Estimates from a network trained on simulations for known or invented materials (not first-principles results)

Task: estimate the ML-DFT-r2SCAN result for the TiGe2/InAlP2(001) metal-semiconductor junction.
Answer: interfacial energy per unit area (γ_int) 0.70 J m-2

Task: estimate the ML-DFT-r2SCAN result for Ti5Sn3 on BAs(001).
Answer: interfacial energy per unit area (γ_int) 0.38 J m-2

Q: What does ML-DFT-r2SCAN give for the Y2In/Ge(001) metal-semiconductor junction?
A: The interfacial energy per unit area (γ_int) is -1.37 J m-2.

Task: estimate the ML-DFT-r2SCAN result for the MgGa2/H-terminated diamond(111) metal-semiconductor junction.
Answer: interfacial energy per unit area (γ_int) -0.29 J m-2